These calculated values have been blurred a little, so none is exact

Crystal, Space group, System, Theory, Remark, Result
o-HfO2, Pca21, complex of a missing Hf atom and Ti substituting for Hf (V_Hf–Ti_Hf), approximate HSE06, Ti_Hf–v_Hf(+2) can rearrange into a lower defect; the host may rearrange around Ti_Hf–v_Hf(+2); the host may rearrange around Ti_Hf–v_Hf(0); Ti_Hf–v_Hf can rearrange into a lower defect, (2+/0) CTL above the VBM 0.19 eV
α-Al2O3, -, complex of Hf substituting for Al and C substituting for O (Hf_Al–C_O), approximate HSE06, -, (2+/+) CTL above the VBM 2.74 eV